Output of a DFT surrogate for possibly hypothetical materials (not first-principles results):

With ML-r2SCAN, we obtain for Na3Sc3PuO8 [R-3m, no. 166] an electron effective mass m* of 10.1 m_0.
With ML-r2SCAN+rVV10, we obtain for Zr6TeSeCl7F7 [P-3m1] an electron effective mass m* of 3.0 m_0.
With ML-r2SCAN, we obtain for KNaSO4 [P31c, no. 159] an electron effective mass m* of 0.57 m_0.
With ML-r2SCAN, we obtain for ZnGaO(BO3) [Pnma, no. 62] an electron effective mass m* of 0.38 m_0.